Estimates for ideal, clean interfaces

{"formula": "Co2Si (100)/La2Pd2O5 (100)", "xc": "ML-predicted r²SCAN+rVV10", "remark": "this method failed a lab check: work of separation", "work of separation [J/m²]": 2}
{"formula": "Fe3Al (100)/TiNiSn (110)", "xc": "ML-predicted r²SCAN+rVV10", "remark": "this method failed a lab check: work of separation", "work of separation [J/m²]": 3.44}
{"formula": "ScSe (100)/Zr5Al3C (10-10)", "xc": "ML-predicted r²SCAN+rVV10", "work of separation [J/m²]": 1.47}
{"formula": "Au (110)/PtAl (100)", "xc": "ML-predicted r²SCAN+rVV10", "work of separation [J/m²]": 2.47}